According to ML-r²SCAN, Ni2Sn8As7 [P-43m] has a phonon-limited resistivity at 300 K of 53 μΩ cm.

At the ML-r2SCAN+rVV10 level, the interface between K(110) and SrO-terminated SrTiO$_{3}$(001) (remark: this method failed a lab check) shows a work of separation of 0.42 J/m².

At the ML-r2SCAN+rVV10 level, the (210) surface of IrAl [Pm-3m] shows a work function of 4.71 eV.

According to ML-r²SCAN, the (101) facet of tetragonal MgMnGa [P4/nmm, no. 129] has a work function of 3.71 eV.

At the ML-r²SCAN level, trigonal TiNb$_{3}$Sn$_{2}$C$_{2}$ [P3m1, no. 156] shows an estimated band gap of 0.00 eV.

According to an ML model of a dielectric-dependent hybrid + SOC, LaAlO3/PbSnO3 on SrSnO3(001) (remark: this method failed a lab check) has a hole barrier from the first layer into the second of -0.47 eV.

At the ML-GGA-PBEsol level, orthorhombic NiCoPdS$_{4}$ [Imma, no. 74] shows a formation energy of -0.48 eV/atom.

At the ML-r²SCAN level, orthorhombic Hf$_{5}$Zr [Amm2, no. 38] shows a plasma frequency of 3.64 eV.